Learned estimates of DFT results for real and hypothetical materials (not simulated directly)

We ran ML-r2SCAN meta-GGA on amorphous GeAlSrOxNy (Ge:Al:Sr = 39:35:26, O:N = 80:20) (remark: a learned potential made the glass) and found that its energy of formation (E_form) is -2.40 eV/atom. When amorphous Al75As25 oxide is calculated with ML-r2SCAN meta-GGA (remark: a learned potential made the glass), the energy of formation (E_form) is -2.82 eV/atom. When amorphous SiMgYOxNy (Si:Mg:Y = 91:8:1, O:N = 74:26) is calculated with ML-r2SCAN meta-GGA (remark: a learned potential made the glass), the energy of formation (E_form) is -2.35 eV/atom. When amorphous Ga0.61Ta0.27Sr0.12O1.71 is calculated with ML-r2SCAN meta-GGA (remark: a learned potential made the glass), the energy of formation (E_form) is -2.61 eV/atom. When amorphous Si0.4La0.39Ta0.21O1.91 is calculated with ML-r2SCAN meta-GGA (remark: a learned potential made the glass), the energy of formation (E_form) is -3.28 eV/atom. When amorphous As82Mg18 oxide is calculated with ML-r2SCAN meta-GGA (remark: a learned potential made the glass), the energy of formation (E_form) is -2.01 eV/atom. When amorphous Ge0.27Sb0.2S0.53 is calculated with ML-r²SCAN+D3 (remark: a learned potential made the glass), the energy of formation (E_form) is -0.17 eV/atom. We ran ML-r²SCAN+D3 on amorphous Ge0.54Sb0.13Se0.1S0.23 (remark: a learned potential made the glass) and found that its energy of formation (E_form) is -0.06 eV/atom. We ran ML-r²SCAN+D3 on amorphous Si0.8As0.13Sb0.07 (remark: a learned potential made the glass) and found that its energy of formation (E_form) is -0.32 eV/atom. We ran ML-r2SCAN meta-GGA on amorphous SiAlScOxNy (Si:Al:Sc = 59:28:13, O:N = 66:34) (remark: a learned potential made the glass) and found that its energy of formation (E_form) is -2.37 eV/atom. When amorphous Mg0.72Ge0.24Ti0.04O1.28 is calculated with ML-r2SCAN meta-GGA (remark: a learned potential made the glass), the energy of formation (E_form) is -2.64 eV/atom. When amorphous Sr53Si29Y15Ti3 oxynitride with 31% N is calculated with ML-r2SCAN meta-GGA (remark: a learned potential made the glass), the energy of formation (E_form) is -2.55 eV/atom. We ran ML-r2SCAN meta-GGA on amorphous Si76Ta16Y8 oxide (remark: a learned potential made the glass) and found that its energy of formation (E_form) is -2.98 eV/atom. When Ga0.62Ge0.22Sb0.16 glass is calculated with ML-r²SCAN+D3 (remark: a learned potential made the glass), the energy of formation (E_form) is -0.25 eV/atom. When amorphous Ge0.25Si0.31Te0.25S0.19 is calculated with ML-r²SCAN+D3 (remark: a learned potential made the glass), the energy of formation (E_form) is -0.06 eV/atom. When amorphous Ge0.03As0.28Te0.65S0.04 is calculated with ML-r²SCAN+D3 (remark: a learned potential made the glass), the energy of formation (E_form) is 0.10 eV/atom. We ran ML-r²SCAN+D3 on amorphous As0.28Sb0.11Te0.3Se0.31 (remark: a learned potential made the glass) and found that its energy of formation (E_form) is 0.01 eV/atom. We ran ML-r²SCAN+D3 on amorphous As0.33Sb0.24Te0.43 (remark: a learned potential made the glass) and found that its energy of formation (E_form) is 0.07 eV/atom. When amorphous Ga20As9Ge14S57 is calculated with ML-r²SCAN+D3 (remark: a learned potential made the glass), the energy of formation (E_form) is -0.44 eV/atom. We ran ML-r2SCAN meta-GGA on amorphous Si0.53Sc0.29Sr0.18O1.675 (remark: a learned potential made the glass) and found that its energy of formation (E_form) is -3.24 eV/atom. When amorphous As30Se61S9 is calculated with ML-r²SCAN+D3 (remark: a learned potential made the glass), the energy of formation (E_form) is 0.00 eV/atom. When amorphous Al27Ge13Te31Se29 is calculated with ML-r²SCAN+D3 (remark: a learned potential made the glass), the energy of formation (E_form) is -0.44 eV/atom. We ran ML-r2SCAN meta-GGA on amorphous Al0.48Mg0.41Ti0.11O1.35 (remark: a learned potential made the glass) and found that its energy of formation (E_form) is -3.03 eV/atom. We ran ML-r2SCAN meta-GGA on amorphous Al0.5Mg0.2Ti0.19Si0.11O1.55 (remark: a learned potential made the glass) and found that its energy of formation (E_form) is -3.07 eV/atom.